* LaIr5 on AlP(001): ML-DFT-r2SCAN interface energy -0.45 J/m²
* AuAl2 in contact with ZnS (001): ML-DFT-r2SCAN interface energy 0.67 J/m²
* ScGa2 in contact with Ge (110): ML-DFT-r2SCAN interface energy 0.46 J/m²
* VPd3 on InP(001): ML-DFT-r2SCAN interface energy -0.06 J/m²
* PdBi2 in contact with AlGaN2 (000-1): ML-DFT-r2SCAN interface energy 2.09 J/m²
* PtGe in contact with InAlP2 (110): ML-DFT-r2SCAN interface energy 0.60 J/m²
* Re in contact with Si (111): ML-DFT-r2SCAN interface energy 0.86 J/m²
* CoGa in contact with GaSb (110): ML-DFT-r2SCAN interface energy 0.85 J/m²
* Ir2P on AlP(001): ML-DFT-r2SCAN interface energy 0.73 J/m²
* YAu on β-Ga2O3(-201): ML-DFT-r2SCAN interface energy -4.40 J/m²
* Co in contact with Ge (100): ML-DFT-r2SCAN interface energy 1.72 J/m²
* TiGa3 in contact with diamond (111): ML-DFT-r2SCAN interface energy 3.04 J/m²
* HfSn in contact with CdZnTe2 (001): ML-DFT-r2SCAN interface energy 0.37 J/m²
* Pd3P on 6H-SiC(000-1): ML-DFT-r2SCAN interface energy 1.10 J/m²
* Er in contact with Cd2SeTe (110): ML-DFT-r2SCAN interface energy -2.66 J/m²
* ZrSi on GaN(000-1): ML-DFT-r2SCAN interface energy 0.62 J/m²
* GdB6 on ZnTe(001): ML-DFT-r2SCAN interface energy 0.63 J/m²
* Zr3In in contact with AlP (001): ML-DFT-r2SCAN interface energy -0.09 J/m²
* ZrGe2 in contact with diamond (100): ML-DFT-r2SCAN interface energy 3.31 J/m²
* TiS on H-terminated diamond(111): ML-DFT-r2SCAN interface energy 0.05 J/m²
* V3Ge in contact with α-Ga2O3 (0001): ML-DFT-r2SCAN interface energy -0.56 J/m²
* RuB2 in contact with GaN (000-1): ML-DFT-r2SCAN interface energy 1.97 J/m²
* Ti3Ir in contact with β-Ga2O3 (100): ML-DFT-r2SCAN interface energy -3.26 J/m²
* Co2Si on BeTe(110): ML-DFT-r2SCAN interface energy 1.77 J/m²
* Mo2S3 in contact with GaN (0001): ML-DFT-r2SCAN interface energy 1.60 J/m²
* Ni4B3 in contact with Cd2SeTe (001): ML-DFT-r2SCAN interface energy 1.36 J/m²
* VRh in contact with Si (111), with Pt segregated at the interface: ML-DFT-r2SCAN interface energy -0.97 J/m²
* Ti3Rh5 in contact with ZnO (000-1): ML-DFT-r2SCAN interface energy -0.52 J/m²
* Ti3Ga in contact with GaAs (110): ML-DFT-r2SCAN interface energy 0.28 J/m²
* Zr3In in contact with AlSb (001): ML-DFT-r2SCAN interface energy 0.23 J/m²
* W5Si3 in contact with 4H-SiC (000-1): ML-DFT-r2SCAN interface energy 2.24 J/m²
* YIr in contact with β-Ga2O3 (001): ML-DFT-r2SCAN interface energy -2.36 J/m²